Calculated results with some random noise added

C replacing O paired with S replacing O in beta-gallium(III) oxide (C2/m, no. 12) was studied in approximate HSE06, where its binding energy (positive if they attract) (C_O(0) + S_O(0) → C_O–S_O(0)) equals 1.33 eV.